Predictions of a model fitted to DFT

ML-r²SCAN with HSE06 band edges predicts that a SrSi/AlGaN2(0001) Schottky contact (remark: this method failed a lab check) has an n-type SBH of 0.57 eV. ML-r²SCAN with HSE06 band edges gives a HfRh/ZnS(110) Schottky contact (remark: this method failed a lab check) an n-type SBH of 1.08 eV. ML-r²SCAN with HSE06 band edges gives a La4Rh3/AlN(000-1) Schottky contact (remark: this method failed a lab check) an n-type SBH of 2.76 eV. ML-r²SCAN with HSE06 band edges gives PdAs2 on 4H-SiC(0001) (remark: this method failed a lab check) an n-type SBH of 1.20 eV. ML-r²SCAN with HSE06 band edges predicts that a Ca2N/O-terminated diamond(110) Schottky contact (remark: this method failed a lab check) has an n-type SBH of 3.27 eV. ML-r²SCAN with HSE06 band edges gives a MgCu2/O-terminated diamond(100) Schottky contact (remark: this method failed a lab check) an n-type SBH of 4.17 eV. ML-r²SCAN with HSE06 band edges predicts that a Ca2N/Ge(110) Schottky contact (remark: this method failed a lab check) has an n-type SBH of 0.64 eV. ML-r²SCAN with HSE06 band edges gives a GdSi2/H-terminated diamond(111) Schottky contact (remark: this method failed a lab check; 4f levels left out) an n-type SBH of 3.92 eV. ML-r²SCAN with HSE06 band edges gives a Cu2Sb/AlGaN2(10-10) Schottky contact (remark: this method failed a lab check) an n-type SBH of 1.97 eV. ML-r²SCAN with HSE06 band edges gives Er2Pt on AlN(000-1) (remark: this method failed a lab check; 4f levels left out) an n-type SBH of 2.03 eV. ML-r²SCAN with HSE06 band edges predicts that a La2Sb/AlGaN2(10-10) Schottky contact (remark: this method failed a lab check) has an n-type SBH of 1.61 eV. ML-r²SCAN with HSE06 band edges predicts that a TiAl/AlN(10-10) Schottky contact (remark: this method failed a lab check) has an n-type SBH of 2.53 eV.